Learned estimates of DFT results for real and hypothetical materials.

- MnCoSi–GaSb (100) interface: ML-r2SCAN meta-GGA interfacial energy 2.4 J/m^2
- LaCu2–CdZnTe2 (110) interface: ML-r2SCAN meta-GGA interfacial energy -1.1 J/m^2
- HfW2–CdZnTe2 (001) interface: ML-r2SCAN meta-GGA interfacial energy 0.9 J/m^2
- VN–Ge (100) interface: ML-r2SCAN meta-GGA interfacial energy 1.0 J/m^2
- YSb–H-terminated diamond (111) interface: ML-r2SCAN meta-GGA interfacial energy 0.1 J/m^2
- OsO2–In2AsP (001) interface: ML-r2SCAN meta-GGA interfacial energy -1.3 J/m^2
- VRh–Ga2AsSb (001) interface: ML-r2SCAN meta-GGA interfacial energy 0.4 J/m^2
- MoPt2Si3–Cd2SeTe (110) interface: ML-r2SCAN meta-GGA interfacial energy 0.9 J/m^2